Machine-learning estimates, not calculations

1. ZrO₂ [P2₁/c, no. 14], diffusion of the Be_Zr-V_Zr complex, monoclinic, q = -6: ML-estimated r2SCAN meta-GGA migration barrier 1.81 eV
2. Si3N4 [P63/m], S migration by the interstitial mechanism, β-phase, charge +1: estimated r2SCAN meta-GGA migration barrier 0.6 eV